# A fitted model's guesses

nickel(111)/BaO-ended barium titanate (001) interface / ML-r²SCAN+rVV10 (remark: this method failed a lab check) / work of interfacial separation per unit area: 0.77 J m⁻²
Rb2Ba4Ti2O9 (I4/m) / ML-r2SCAN meta-GGA / incompressibility: 58 GPa
Hf3Sc4Fe6Co20Cu (I4/mmm) / ML-r2SCAN meta-GGA / predicted band gap: 0.00 eV
zinc aluminate (110) grown on Cu2HgGeS4(110) / ML-r²SCAN+rVV10 (remark: this method failed a lab check) / interface separation energy: 0.95 J m⁻²
β-In0.25Ga1.75O3/β-Al0.25In0.25Ga1.5O3 on β-In0.25Ga1.75O3(001) / an ML model of a dielectric-dependent hybrid + spin-orbit coupling (remark: this method failed a lab check) / valence band offset (first layer relative to the second layer): -0.02 eV
Pb2CaTeO6 (Fm-3m) / ML-r2SCAN meta-GGA / optical dielectric constant calculated with r2SCAN: 4.89
a-HfSiO4 covered by crystalline rhenium / ML-r2SCAN meta-GGA (remark: a learned potential made the glass; this method failed a lab check) / effective metal work function: 4.65 eV
non-crystalline Si0.63Mg0.37O0.83N0.53 / ML-r2SCAN meta-GGA (remark: a learned potential made the glass) / formation energy E_f: -2.15 eV/atom
ML bismuth telluride/zirconium carbide (100) / ML-r²SCAN+rVV10 with HSE06 band edges (remark: this method failed a lab check) / n-SBH: -0.75 eV
Hf2TiO6 (Pbcn) / ML-r²SCAN, quasi-harmonic to first order / direction-averaged linear expansion coefficient αL(300 K) computed with the r2SCAN functional: 6.5 ×10⁻⁶ K⁻¹
Mg2PtSi (P63/mmc), Mg and Si on each other's sites, charge: 0 / ML-r2SCAN meta-GGA / ΔE for site exchange of a nearby atom pair: 1.33 eV
β-(Al0.75Ga0.25)2O3/β-Al0.75In0.25GaO3 heterojunction, pseudomorphic on β-Al0.75Ga1.25O3(010) / an ML model of a dielectric-dependent hybrid + spin-orbit coupling (remark: this method failed a lab check) / valence band offset (first layer relative to the second layer): -0.18 eV